Machine-learning estimates, not calculations

Q: What does surrogate r2SCAN+rVV10 give for cubic Co(100) on top of monoclinic Al2Ge2O7(110) (remark: this method failed a lab check: work of separation)?
A: The work of separation is 1.2 J/m².

Task: estimate the surrogate r2SCAN+rVV10 result for cubic Pd(110) on top of orthorhombic MoO3(100) (remark: this method failed a lab check: work of separation).
Answer: work of separation 1.05 J/m²

Q: What does surrogate r2SCAN+rVV10 give for Fd-3m PrMg2(111) on P-3m1 ZrTe2(0001)?
A: The work of separation is 1.48 J/m².

Q: What does surrogate r2SCAN+rVV10 give for AgMg(110) on a SrF2(110) substrate (remark: this method failed a lab check: a work of adhesion's change between two substrates)?
A: The work of separation is 0.54 J/m².

Task: estimate the surrogate r2SCAN+rVV10 result for tetragonal Ba2SnO4(001) on top of cubic Ba2MgWO6(100).
Answer: work of separation 2.55 J/m²

Q: What does surrogate r2SCAN+rVV10 give for orthorhombic BaZnOS(011) on top of orthorhombic BiCuS2(100)?
A: The work of separation is 0.81 J/m².

Task: estimate the surrogate r2SCAN+rVV10 result for cubic HfRu(110) on top of cubic YPtSb(110) (remark: this method failed a lab check: work of separation).
Answer: work of separation 3.47 J/m²

Q: What does surrogate r2SCAN+rVV10 give for tetragonal NbIr(101) on top of monoclinic MoO2(010)?
A: The work of separation is 2.77 J/m².

Q: What does surrogate r2SCAN+rVV10 give for P42/nmc ZrO2(001) on I41/a CaMoO4(001)?
A: The work of separation is 2.47 J/m².

Task: estimate the surrogate r2SCAN+rVV10 result for cubic Li(100) on top of tetragonal Fe2B(001).
Answer: work of separation 2.93 J/m²

Task: estimate the surrogate r2SCAN+rVV10 result for tetragonal Ti5Se4(100) on top of cubic MgCu2(110).
Answer: work of separation 1.23 J/m²

Q: What does surrogate r2SCAN+rVV10 give for R-3m SrCN2(11-20) on P-3m1 HfSe2(0001)?
A: The work of separation is 0.39 J/m².

Task: estimate the surrogate r2SCAN+rVV10 result for hexagonal Lu(10-11) on top of tetragonal Co2B(101).
Answer: work of separation 4.4 J/m²

Task: estimate the surrogate r2SCAN+rVV10 result for cubic Au(100) on top of trigonal HfTe2(0001).
Answer: work of separation 0.79 J/m²

Q: What does surrogate r2SCAN+rVV10 give for hexagonal MoP(10-10) on top of monoclinic LaTaO4(011) (remark: this method failed a lab check: work of separation)?
A: The work of separation is 0.72 J/m².

Task: estimate the surrogate r2SCAN+rVV10 result for P6/mmm LaZn5(10-10) on F-43m AlAs(100) (remark: this method failed a lab check: work of separation).
Answer: work of separation 2.1 J/m²

Q: What does surrogate r2SCAN+rVV10 give for cubic Ac(111) on top of orthorhombic Cs2P3(001) (remark: this method failed a lab check: work of separation)?
A: The work of separation is 0.19 J/m².

Q: What does surrogate r2SCAN+rVV10 give for orthorhombic ZrPtGe(100) on top of cubic YP(100)?
A: The work of separation is 2.29 J/m².

Task: estimate the surrogate r2SCAN+rVV10 result for hexagonal Ru(10-10) on top of cubic ScAs(100).
Answer: work of separation 3.11 J/m²

Task: estimate the surrogate r2SCAN+rVV10 result for monoclinic PrNbO4(22-1) on top of cubic Ge(110).
Answer: work of separation 1 J/m²

Task: estimate the surrogate r2SCAN+rVV10 result for cubic YIr2(110) on top of cubic InSb(110) (remark: this method failed a lab check: work of separation).
Answer: work of separation 2.51 J/m²

Q: What does surrogate r2SCAN+rVV10 give for P-3m1 Ni2In3(0001) on R-3m RbNdO2(0001) (remark: this method failed a lab check: work of separation)?
A: The work of separation is 0.5 J/m².

Task: estimate the surrogate r2SCAN+rVV10 result for rhombohedral PdCoO2(01-12) on top of monoclinic TaS3(10-2).
Answer: work of separation 0.58 J/m²

Task: estimate the surrogate r2SCAN+rVV10 result for Cmcm SnSe(010) on Fm-3m MgS(100).
Answer: work of separation 0.4 J/m²

Task: estimate the surrogate r2SCAN+rVV10 result for tetragonal IrO2(110) on top of tetragonal NbIr(101).
Answer: work of separation 3.81 J/m²

Q: What does surrogate r2SCAN+rVV10 give for I-4 Zr3Te(110) on Cmcm YGe(001)?
A: The work of separation is 3.08 J/m².

Q: What does surrogate r2SCAN+rVV10 give for tetragonal NbAs(103) on top of orthorhombic Pd7Se4(010)?
A: The work of separation is 1.96 J/m².

Task: estimate the surrogate r2SCAN+rVV10 result for orthorhombic GeAsSe(001) on top of cubic K3AuO(100).
Answer: work of separation 0.48 J/m²

Q: What does surrogate r2SCAN+rVV10 give for cubic Cu(110) on top of tetragonal AgInSe2(110) (remark: this method failed a lab check: work of separation)?
A: The work of separation is 1.62 J/m².

Task: estimate the surrogate r2SCAN+rVV10 result for cubic Li3Sb(111) on top of rhombohedral RbTmS2(10-14).
Answer: work of separation 0.84 J/m²